Machine-learning estimates, not calculations

Crystal & Theory & Remark & Work of separation [J m⁻²] \\
\hline
Cmc2$_1$ MoP$_2$(111) deposited on P6$_3$/m Si$_3$N$_4$(10-10) & ML-predicted r2SCAN+rVV10 & this method failed a lab check: work of separation & 2.32 \\
Zn(0001)/O-terminated delafossite-type PtCoO$_2$(0001) interface & ML-predicted r2SCAN+rVV10 & this method has passed no lab check, and failed one on pairs that react & 2.69 \\